Properties predicted by machine learning for real and hypothetical materials (not simulated directly):

## K2Cu3As4O12F4 [P21/c]
ML-r2SCAN results
hole effective mass: 8.5 m_0

## orthorhombic Mg12AlGa3Sb12 [Pnma]
an ML model of a calculation of effective masses (r²SCAN on HSE06's structure, without spin-orbit coupling) results
average hole effective mass: 0.35 m_0

## tetragonal SrZnTe2 [I-42d]
ML-r²SCAN+rVV10, without spin-orbit coupling, averaged at 300 K, over all directions results
average hole effective mass: 0.53 m_0

## monoclinic SnHBr2 [C2/m]
ML-r²SCAN+rVV10 results
hole effective mass: 0.94 m_0

## trigonal CsAgSnBr6 [P312]
ML-r²SCAN+rVV10 results
hole effective mass: 11.0 m_0

## monoclinic H6C12BrCl3 [C2/c]
ML-r²SCAN+rVV10 results
hole effective mass: 3.19 m_0

## monoclinic Mn2CoH6O6 [C2/m]
ML-r²SCAN+rVV10 results
hole effective mass: 6.4 m_0

## monoclinic Sn2O4Se [P21/c]
ML-r²SCAN+rVV10 results
hole effective mass: 1.53 m_0

## orthorhombic RaMn2O3 [Immm]
ML-r²SCAN+U results
hole effective mass: 1.80 m_0

## monoclinic MgCd3MoWS12 [P21/c]
ML-r²SCAN+rVV10 results
hole effective mass: 2.90 m_0

## rhombohedral BaSn(BO3)2 [R-3]
ML-r2SCAN results
hole effective mass: 3.6 m_0

## hexagonal CsCeSe2 [P63/mmc]
ML-r²SCAN+rVV10 results
hole effective mass: 35 m_0

## orthorhombic CaVSb2O8 [Cmmm]
ML-r²SCAN+U results
hole effective mass: 12.3 m_0

## CsRbTl2H8 [Fmm2]
ML-r2SCAN results
hole effective mass: 0.90 m_0

## Ge18K30O24Li3 [C2]
ML-r²SCAN+rVV10 results
hole effective mass: 2.86 m_0

## orthorhombic La2(CN2)NF [Cmmm]
ML-r2SCAN results
hole effective mass: 1.20 m_0

## triclinic Fe2Bi2Te3S3O18 [P1]
ML-r²SCAN+U results
hole effective mass: 22.8 m_0

## orthorhombic PbSnO4 [Cmmm]
ML-r2SCAN results
hole effective mass: 1.78 m_0

## triclinic KNa2AgCl4 [P1]
ML-r²SCAN+rVV10 results
hole effective mass: 3.22 m_0

## tetragonal Na3Ca3H19OsRh2 [P42/mnm]
ML-r2SCAN results
hole effective mass: 12.9 m_0

## YGePb3S6N3 [C2/c]
ML-r2SCAN results
hole effective mass: 1.14 m_0

## C32H37BrO5 [P1]
ML-r²SCAN+rVV10 results
hole effective mass: 16.7 m_0

## monoclinic CaHf4N6 [C2/m]
ML-r2SCAN results
hole effective mass: 0.90 m_0

## rhombohedral Ba12Er7RhBr6O21 [R-3c]
ML-r2SCAN results
hole effective mass: 15.3 m_0

## orthorhombic CsSr2TaO5 [Immm]
ML-r2SCAN results
hole effective mass: 4.8 m_0

## triclinic P2N7H12Br [P-1]
ML-r²SCAN+rVV10 results
hole effective mass: 6.2 m_0

## monoclinic Cs2CaCu2Cl6 [C2/m]
ML-r²SCAN+rVV10 results
hole effective mass: 6.3 m_0

## orthorhombic Sr2NCl [Pmmn]
ML-r2SCAN results
hole effective mass: 4.7 m_0

## rhombohedral TeO3 [R-3]
ML-r²SCAN+rVV10 results
hole effective mass: 5.7 m_0

## monoclinic LiRhF5 [C2/c]
ML-r2SCAN results
hole effective mass: 6.9 m_0

## cubic Si4Rh3MoO12 [Im-3m]
ML-r²SCAN+U results
hole effective mass: 3.7 m_0

## orthorhombic MnCd4Hg3Te8 [Pccn]
ML-r2SCAN results
hole effective mass: 0.73 m_0